* YPt₂ in contact with AlN(0001̄): ML-r2SCAN with HSE06 band edges (remark: this method failed a lab check) electron injection barrier 1.87 eV
* MgPd in contact with c-BN(001): ML-r2SCAN with HSE06 band edges (remark: this method failed a lab check) electron injection barrier 3.08 eV
* ErGa₃ in contact with 6H-SiC(0001): ML-r2SCAN with HSE06 band edges (remark: this method failed a lab check; 4f levels left out) electron injection barrier 1.02 eV
* Y on AlGaAs2(110): ML-r2SCAN with HSE06 band edges (remark: this method failed a lab check) electron injection barrier 0.67 eV